Estimates for ideal, clean interfaces

Crystal	Theory	Remark	Result
RbBr(100) deposited on LiOH(001)	ML-estimated r2SCAN+rVV10	-	work of interfacial separation 0.28 J m-2
MgAu(111) deposited on BaO(100)	ML-estimated r2SCAN+rVV10	this method failed a lab check: work of separation	work of interfacial separation 1.11 J m-2
SrMg(111) deposited on V₃Ge(111)	ML-estimated r2SCAN+rVV10	-	work of interfacial separation 2.29 J m-2
AgBr(100) deposited on PtF₄(100)	ML-estimated r2SCAN+rVV10	-	work of interfacial separation 0.86 J m-2
BaNbO₃(100) deposited on TiSi₂(010) (Cmcm)	ML-estimated r2SCAN+rVV10	-	work of interfacial separation 2.38 J m-2
tetragonal ZrO₂(101) deposited on Sc₂O₂S(0001)	ML-estimated r2SCAN+rVV10	-	work of interfacial separation 2.3 J m-2
CaAg(001) deposited on orthorhombic CsPbBr₃(010)	ML-estimated r2SCAN+rVV10	this method failed a lab check: work of separation	work of interfacial separation 1.37 J m-2
HfGe₂(010) deposited on PdAs₂(100)	ML-estimated r2SCAN+rVV10	-	work of interfacial separation 2.27 J m-2
Pm-3m YMg(100) on Fm-3m Co2MnSi(211)	ML-estimated r2SCAN+rVV10	-	work of interfacial separation 3.39 J m-2
Pb(001) deposited on antifluorite-structured Li₂O(110)	ML-estimated r2SCAN+rVV10	this method failed a lab check: a work of adhesion's change between two substrates	work of separation (WoS) 0.46 J m-2
RuAl(110) on Li2SiO3(100) (lithium metasilicate structure)	ML-estimated r2SCAN+rVV10	this method failed a lab check: a work of adhesion's change between two substrates	work of separation (WoS) 0.67 J m-2
Ta₂B(101) deposited on LiPb(011̄2)	ML-estimated r2SCAN+rVV10	-	work of interfacial separation 2.23 J m-2
BaTe₃(101) deposited on CaCd₂Sb₂(0001)	ML-estimated r2SCAN+rVV10	-	work of interfacial separation 0.52 J m-2
Pbcm PbO(100) on Pnma SrCaSi(001)	ML-estimated r2SCAN+rVV10	-	work of interfacial separation 0.65 J m-2
Sc₂C(101̄0) deposited on TaSb₂(201̄)	ML-estimated r2SCAN+rVV10	-	work of interfacial separation 1.89 J m-2
Ba₄As₂O(001) deposited on cubic ZnS(110)	ML-estimated r2SCAN+rVV10	-	work of interfacial separation 1.05 J m-2
Pt(111) deposited on Sn(100)	ML-estimated r2SCAN+rVV10	-	work of interfacial separation 3.12 J m-2
Fe(100) deposited on Ti(101̄0)	ML-estimated r2SCAN+rVV10	-	work of interfacial separation 5.22 J m-2
R-3m LaCuO2(01-12) on Pnma TcP3(100)	ML-estimated r2SCAN+rVV10	-	work of interfacial separation 0.89 J m-2
Sm₂O₂S(0001) deposited on HfSiO₄(101)	ML-estimated r2SCAN+rVV10	-	work of interfacial separation 1.73 J m-2
YPt₃(100) deposited on Ni₂B(101)	ML-estimated r2SCAN+rVV10	-	work of interfacial separation 4.05 J m-2
Cmcm V2B3(010) on P-3m1 BaMg2P2(10-11)	ML-estimated r2SCAN+rVV10	this method failed a lab check: work of separation	work of interfacial separation 1.55 J m-2
Pm-3n Nb3Sn(100) on Pnma MoO3(100)	ML-estimated r2SCAN+rVV10	this method failed a lab check: work of separation	work of interfacial separation 3.23 J m-2
I4/m Nb4N5(100) on P42/ncm AuBr(001)	ML-estimated r2SCAN+rVV10	this method failed a lab check: work of separation	work of interfacial separation 1.22 J m-2